Surrogate-model predictions for materials that may not exist (not simulated directly)

tetragonal Ti<sub>2</sub>V<sub>13</sub>Sn<sub>4</sub>Pd<sub>6</sub> [I4mm]
functional: ML-DFT (r2SCAN)
reflectivity at 650 nm: 57.0 %

tetragonal MgInGa<sub>2</sub> [P4mm]
functional: ML-DFT (r2SCAN)
reflectivity at 650 nm: 90.0 %

rhombohedral La<sub>5</sub>Cu<sub>2</sub>B<sub>6</sub> [R-3m]
functional: ML-DFT (r2SCAN)
reflectivity at 650 nm: 53.6 %

monoclinic BaSc<sub>6</sub>V<sub>2</sub>As<sub>2</sub>S<sub>5</sub> [C2/m]
functional: ML-DFT (r2SCAN)
reflectivity at 650 nm: 35.7 %